Values estimated by a neural network for possibly hypothetical materials:

ML-r2SCAN meta-GGA gives trigonal Ti2Cu2SnW4 (space group P3m1) an estimated E_gap of 0.00 eV.
ML-r2SCAN meta-GGA predicts that the neutral As vacancy (VAs) in tetragonal Ta2Ru3As (space group P4/mmm) (in the arsenic-rich limit) has a formation energy E_f of 0.63 eV.
ML-r2SCAN meta-GGA predicts that tetragonal Na4ThW4O16 (space group I41/a) has a bulk elastic modulus of 46.5 GPa.
ML-r²SCAN with HSE06 band edges gives C incorporated on the O sublattice (CO) in tetragonal SiO2 (space group I-42d) (remark: further charges may be stable) a (0/-) charge transition level above the VBM of 5.49 eV.
ML-r²SCAN+rVV10 gives monoclinic LiCa2IBr2ClF (space group P21/m) a bulk elastic modulus of 18.7 GPa.
ML-r²SCAN+rVV10 gives the neutral K vacancy (VK) in rhombohedral K3Tl3SrI8 (space group R-3m) (in the potassium-rich limit) a formation energy E_f of 4.18 eV.
ML-r²SCAN+rVV10 predicts that trigonal Ca3YSb2 (space group P3) has a shear elastic modulus of 27.1 GPa.
ML-r2SCAN meta-GGA gives hexagonal Sc3CuNi10Pt4 (space group P-6m2) a bulk elastic modulus of 183 GPa.